None of the values below was calculated or measured; each is a machine-learned estimate of what the named method would yield. Some random noise has been added.

In the surrogate HSE06 description of the first-neighbour pair formed by Nb substituting for Ge and a single Ge vacancy in SiGe, ordered as zinc blende (the real alloy is random), the pair binding energy (neutral charge states, negative if unbound) is 2.6 eV.
If you need the segregation energy (dopant energy at the best interface site minus that inside the semiconductor) for substitutional N placed at the NiSi-on-Ge(110) interface (remark: an idealized interface), surrogate r2SCAN gives about -1.4 eV.
According to surrogate r2SCAN, the interface segregation energy (referenced to the dopant inside the semiconductor, negative if the best interface site attracts it) for an interstitial Au atom at the buried interface of amorphous Ti0.8Si0.2O2-covered SiGe(001) (remark: an idealized interface; a learned potential made the glass) equals about -0.78 eV.
The surrogate r2SCAN functional places the segregation energy (best interface site versus semiconductor bulk, negative values favour pile-up) for an extra F atom between lattice sites at the interface between PdCu3 (relaxed from COD 5910109) and Si(111) (remark: an idealized interface) at -0.73 eV.
When BN (P63/mmc) with a single W interstitial sitting right next to Bi at a site normally held by B is treated with surrogate HSE06, the pair binding strength (energy by which the neutral pair lies below its separate neutral constituents) is about 1.7 eV.
The binding energy (drop in energy from two distant neutral defects to one neutral pair) obtained with surrogate HSE06 for P on the O sublattice in the first coordination shell of B at an interstitial site in rhombohedral LaAlO3 is 5.4 eV.
The best-site segregation energy (interface minus semiconductor interior) for S on the Si sublattice placed at the Mo3Si-on-Si(111) interface (remark: an idealized interface), according to surrogate r2SCAN, is -2.6 eV.
Within the surrogate HSE06 approximation, the binding energy (cost of moving the two defects far apart, all species neutral) for a complex of Re substituting for W and the Cl_Se substitutional defect at nearest-neighbour separation in monolayer WSe2 takes the value 1.4 eV.
What does surrogate HSE06 give for the neutral-pair binding energy (positive when the pair is more stable than its separate neutral parts) of La2O3 containing a single Al atom replacing La and the Zn_La substitutional defect as nearest neighbours? 0.7 eV.
Estimated binding energy (separated minus paired, all defects neutral) for the nearest-neighbour pair of Si substituting for O and substitutional As on the O site in ZrO2 (P21/c) (surrogate HSE06): 0.5 eV.
With the surrogate r2SCAN functional, the bulk-to-interface segregation energy for VGe2 on SiGe(001) with a single Co interstitial at the interface (remark: an idealized interface) works out to -2.3 eV.
Modelling the Tl(0001)-on-α-cristobalite-type SiO2(001) interface carrying a sheet density of 2.5e14 F atoms per cm² (remark: not checked against measurements) with surrogate r2SCAN, one finds that the work of separation is 1.21 J/m².
Going by surrogate r2SCAN, the interfacial work of separation (both surfaces relaxed, impurity retained by the one that binds it more strongly) for Bi(0001) on PtSi(111) (MnP structure) with Si at 0.43 monolayer coverage trapped beneath the film (remark: not checked against measurements) should be about 0.5 J/m2.
Surrogate HSE06 | the Cr_i defect bound to a vacancy whose nearest neighbours include three S in germanium (remark: all defects neutral) | incremental interstitial binding energy | about 2.0 eV
What does surrogate HSE06 give for the binding energy (cost of moving the two defects far apart, all species neutral) of Sc at a site normally held by Si paired with Na on the Si sublattice at nearest-neighbour distance in silicon? 3.0 eV.
Checked the surrogate HSE06 neutral-pair binding energy (positive when the pair is more stable than its separate neutral parts) for a single Ag interstitial and interstitial Co side by side in germanium and got about 0.9 eV.
Based on surrogate HSE06, the pair binding energy for the Ni_i defect with the Hf interstitial as its nearest neighbour in SiGe (remark: all defects neutral) is estimated at 1.3 eV.
In this work, the impurity-modified work of separation for an overlayer of NiAl(110) on HfN(001) (rock salt structure) with an amount of F equivalent to 0.19 ML at the buried interface (remark: this method has passed no lab check, and failed one on pairs that react) at the surrogate r2SCAN+rVV10 level is 1.3 J/m2.
